Machine-learning estimates, not calculations

surrogate r²SCAN+rVV10 run on cubic VTc(100) on top of tetragonal indium(001) finished: ideal work of separation = 3.42 J m⁻²
surrogate r²SCAN+rVV10 run on hexagonal Zr3Al3C5(0001) on top of orthorhombic nickel monosilicide (001) finished: ideal work of separation = 2.6 J m⁻²
surrogate r²SCAN+rVV10 run on hexagonal zirconium diboride (0001) on top of tetragonal titanium aluminide (101) finished: ideal work of separation = 5.16 J m⁻²
surrogate r²SCAN+rVV10 run on tetragonal tin(101) on top of cubic NiMnSb(100) finished: ideal work of separation = 2.34 J m⁻²
surrogate r²SCAN+rVV10 run on trigonal calcium magnesium nitride (0001) on top of rhombohedral Ba3Nb2O8(0001) finished: ideal work of separation = 0.59 J m⁻²
surrogate r²SCAN+rVV10 run on cubic hafnium nitride (100) on top of cubic lanthanum nitride (100) (remark: this method failed a lab check: work of separation) finished: ideal work of separation = 1.97 J m⁻²
surrogate r²SCAN+rVV10 run on cubic HfRu(100) on top of cubic thorium mononitride (111) finished: ideal work of separation = 5.04 J m⁻²
surrogate r²SCAN+rVV10 run on P213 PdGa(111) on Pm-3n V3Sb(100) finished: ideal work of separation = 3.34 J m⁻²
surrogate r²SCAN+rVV10 run on titanium disilicide (001) (Cmcm) on top of orthorhombic LaRh(001) finished: ideal work of separation = 2.64 J m⁻²
surrogate r²SCAN+rVV10 run on cubic cobalt monosilicide (111) on top of orthorhombic Pd7Se4(110) finished: ideal work of separation = 3.02 J m⁻²
surrogate r²SCAN+rVV10 run on orthorhombic SrNbO3(010) on top of orthorhombic strontium hafnate (001) (remark: this method failed a lab check: work of separation) finished: ideal work of separation = 1.37 J m⁻²
surrogate r²SCAN+rVV10 run on tetragonal yttrium disilicide (103) on top of cubic diiridium phosphide (110) finished: ideal work of separation = 3.06 J m⁻²
surrogate r²SCAN+rVV10 run on I41md NbAs(001) on C2/m CoGe(100) finished: ideal work of separation = 3.77 J m⁻²
surrogate r²SCAN+rVV10 run on hexagonal titanium(10-10) on top of hexagonal Pd2Ge(11-21) finished: ideal work of separation = 4.11 J m⁻²
surrogate r²SCAN+rVV10 run on cubic iridium(110) on top of cubic calcium fluoride (110) (remark: this method failed a lab check: work of separation) finished: ideal work of separation = 1.17 J m⁻²
surrogate r²SCAN+rVV10 run on P63/m Ti3Se4(10-10) on Pm-3n Mo3Si(100) finished: ideal work of separation = 2.46 J m⁻²